A fitted model's guesses for possibly hypothetical materials (not first-principles results)

Formula, Symmetry, Method, Result
Cd4BeS5(100) surface, "I-4, tetragonal", ML-r²SCAN+rVV10, E_vac − E_VBM 6.32 eV
zirconium monosulfide(0001) surface, "P-6m2, hexagonal", ML-DFT (r2SCAN), surface formation energy 1.79 J m-2